Estimated by a model fitted to DFT

formula, space group, case, functional, remark, result
hexagonal GaN, -, substitutional W on the Ga sublattice next to interstitial H, surrogate HSE06, shallow levels aren't counted, +2/+1 ionization level above the VBM 1.92 eV
monoclinic HfO2, -, first-neighbour pair formed by the Cd-on-Hf substitution and Y on the Hf sublattice, estimated HSE06, shallow levels aren't counted, thermodynamic +1/0 level above the valence band 0.29 eV
HfZrO4, Pc, "Al substituting for Hf next to Sr on the Zr site, an ordered alloy", ML-HSE06, shallow levels aren't counted, transition level above valence band (+1/0) 0.72 eV
hexagonal La2O3, P-3m1, Sb_La-Ta_La pair, ML-HSE06, shallow levels aren't counted, transition level above valence band (-1/-2) 4.59 eV
beta-Si3N4, -, As replacing a N atom paired with Ta substituting for Si, estimated HSE06, shallow levels aren't counted, location of ε(+2/+1) above the valence band edge 0.49 eV
β-Ga2O3, C2/m, Be on Ga's site next to interstitial O, ML-estimated HSE06, shallow levels aren't counted, ε(-1/-3) above the valence band maximum 3.87 eV
sapphire (Al2O3), -, F_O substitution next to a Sn atom occupying an Al site, ML-predicted HSE06, shallow levels aren't counted, -2/-4 level relative to the VBM 8.02 eV
AlN, -, pair made of a N interstitial and an interstitial vanadium atom, surrogate HSE06, shallow levels aren't counted, transition level above valence band (+1/0) 3.14 eV